A machine-learned model estimated all of the following values to approximate the stated functional; they are not calculations or measurements. Some random noise has been added.

[surrogate r2SCAN meta-GGA] The segregation energy (negative when the best interface site is more stable than a site inside the semiconductor) for the TaB2/Si (001) heterointerface hosting one Pd atom in an interstitial position (remark: an idealized interface) is -1.9 eV.
Surrogate HSE06 hybrid DFT | a pair made of a native Al interstitial and Zn at an interstitial site (Al(i)–Zn(i)) in wurtzite aluminum nitride | pair binding energy (neutral pair from neutral constituents, positive = bound) | -0.03 eV
In the surrogate HSE06 hybrid DFT description of the N-As pair (N_Te–As_Zn) in ZnTe (zinc telluride), the E_bind (> 0 is attractive) for neutral defects is about 2.1 eV.
Evaluating the bulk-to-interface transfer energy (dopant energy at the best interface site minus that in the semiconductor) for an extra Mo atom between lattice sites at the plane of contact between Ga2O3 and Si (001) (remark: an idealized interface; a learned potential made the glass) with surrogate r2SCAN meta-GGA gives -0.1 eV.
If surrogate r2SCAN meta-GGA is used for the Cr_i defect placed at the NiSi2-on-Si (110) interface (remark: an idealized interface), the resulting segregation energy (negative when the best interface site is more stable than a site inside the semiconductor) is -2.14 eV.
For Ge (germanium) containing Nb at an interstitial site attached to a single MgV defect (remark: all defects neutral), surrogate HSE06 hybrid DFT gives the incremental interstitial binding energy as 2.7 eV.
The entry for the ($\mathrm{Ge_{Si}}$–$\mathrm{Ti_{i}}$) defect complex in 3C-SiC records the surrogate HSE06 hybrid DFT E$_{b}$ (neutral defects, positive = bound) as 1.0 eV.
What does surrogate r2SCAN meta-GGA give for the segregation energy (negative when the best interface site is more stable than a site inside the semiconductor) of one Pd atom in an interstitial position at the interface of YSi on Ge (110) (remark: an idealized interface)? -2.2 eV.
The surrogate r2SCAN meta-GGA number for the segregation energy (negative when the best interface site is more stable than a site inside the semiconductor) of B substituting for Si at the plane of contact between Re (hcp) and SiGe (001) (remark: an idealized interface) is -1.3 eV.
